compound	functional	remark	band offset VBM(Si0.40625Ge0.59375) − VBM(In0.5Al0.25Ga0.25As0.3125P0.6875) [eV]
Si0.40625Ge0.59375–In0.5Al0.25Ga0.25As0.3125P0.6875 heterointerface on a (110) GaAs substrate	ML-HSE06 + SOC	this method failed a lab check	0.63